Estimated by a model fitted to DFT

monoclinic Ga2O3 (100) on an orthorhombic Al4CO4 (010) substrate | surrogate r²SCAN+rVV10 | ideal work of separation: 0.9 J/m²
Pt3Sn(111) on SrO(001) (rock salt structure) | surrogate r²SCAN+rVV10 (remark: this method failed a lab check: a work of adhesion's change between two substrates) | ideal work of separation: 1.1 J/m²
tetragonal CdSnP2 (110) on a PuBr3-type DyCl3 (010) substrate | surrogate r²SCAN+rVV10 | ideal work of separation: 0.2 J/m²
orthorhombic MoP2 (010) on a trigonal La2O2Se (01-11) substrate | surrogate r²SCAN+rVV10 (remark: this method failed a lab check: work of separation) | ideal work of separation: 0.9 J/m²
tetragonal Zr3Te (110) on a cubic Ca (100) substrate | surrogate r²SCAN+rVV10 | ideal work of separation: 1.8 J/m²
tetragonal PtS (101) on a cubic CuI (110) substrate | surrogate r²SCAN+rVV10 | ideal work of separation: 0.6 J/m²
cubic CoSi2 (110) on an orthorhombic P (010) substrate | surrogate r²SCAN+rVV10 (remark: this method failed a lab check: work of separation) | ideal work of separation: 1.1 J/m²
kagome CoSn (20-21) on a hexagonal WC (10-11) substrate | surrogate r²SCAN+rVV10 | ideal work of separation: 3.3 J/m²
tetragonal Mn2Au (110) on a β-PbF2 (111) substrate | surrogate r²SCAN+rVV10 (remark: this method failed a lab check: work of separation) | ideal work of separation: 0.9 J/m²
orthorhombic PtGe (001) on a monoclinic Nb6C5 (11-1) substrate | surrogate r²SCAN+rVV10 | ideal work of separation: 3.1 J/m²
tetragonal MnIr (110) on a tetragonal BaNb7O9 (001) substrate | surrogate r²SCAN+rVV10 | ideal work of separation: 1.8 J/m²
tetragonal TaMoN (001) on a cubic RuGe (100) substrate | surrogate r²SCAN+rVV10 (remark: this method failed a lab check: work of separation) | ideal work of separation: 2.1 J/m²
tetragonal BaTe3 (100) on a trigonal SrMg2As2 (10-11) substrate | surrogate r²SCAN+rVV10 | ideal work of separation: 0.6 J/m²
hexagonal Zn (0001) on an orthorhombic PtO2 (100) substrate | surrogate r²SCAN+rVV10 (remark: this method failed a lab check: work of separation) | ideal work of separation: 2.9 J/m²
rock-salt NdSb (100) on a cubic NiMnSb (110) substrate | surrogate r²SCAN+rVV10 | ideal work of separation: 1.4 J/m²
PbFCl-type BaHCl (001) on an orthorhombic CaCl2 (100) substrate | surrogate r²SCAN+rVV10 | ideal work of separation: 0.2 J/m²
P-3m1 Pd3P2S8(0001) on F-43m GaP(111)A | surrogate r²SCAN+rVV10 | ideal work of separation: 0.3 J/m²
rhombohedral RbDyO2 (10-14) on a M-LiTa3O8 (110) substrate | surrogate r²SCAN+rVV10 | ideal work of separation: 0.8 J/m²
cubic PtSn2 (110) on a fcc Pb (100) substrate | surrogate r²SCAN+rVV10 | ideal work of separation: 1 J/m²
tetragonal Ta4N5 (001) on a cubic TiN (100) substrate | surrogate r²SCAN+rVV10 | ideal work of separation: 2.1 J/m²
Tl (0001)/BaSO4 (100) (baryte structure) | surrogate r²SCAN+rVV10 (remark: this method failed a lab check: a work of adhesion's change between two substrates) | ideal work of separation: 0.4 J/m²
cubic LuMg (111) on an anti-ThCr2Si2-type Gd2BiO2 (101) substrate | surrogate r²SCAN+rVV10 | ideal work of separation: 2.4 J/m²
Pm-3m TmAu(110) on Cmmm CdUO4(010) | surrogate r²SCAN+rVV10 (remark: this method failed a lab check: work of separation) | ideal work of separation: 2.4 J/m²
hexagonal Cd (10-10) on an orthorhombic Y3Ge5 (011) substrate | surrogate r²SCAN+rVV10 | ideal work of separation: 1.4 J/m²